crystal & symmetry & functional & result \\
\hline
Cr$_{3}$Sn$_{5}$O$_{12}$Cl & P6$_{3}$, no. 173 & ML-r2SCAN+U shifted to the HSE06 gap & Δn (long-wavelength limit) 0.034 \\
Co$_{2}$GeSbTe$_{2}$As & I4mm, no. 107 & ML-r2SCAN+rVV10 & ε″ (interband, 3 eV) 20.0 \\
ScNiCo11 & C2/m & ML-r2SCAN & plasmonic quality factor −ε$_{1}$/ε$_{2}$ at 633 nm 0.32 \\
Al$_{4}$In$_{5}$Pt & Immm, no. 71 & ML-r2SCAN & min. plasma freq. 5.05 eV \\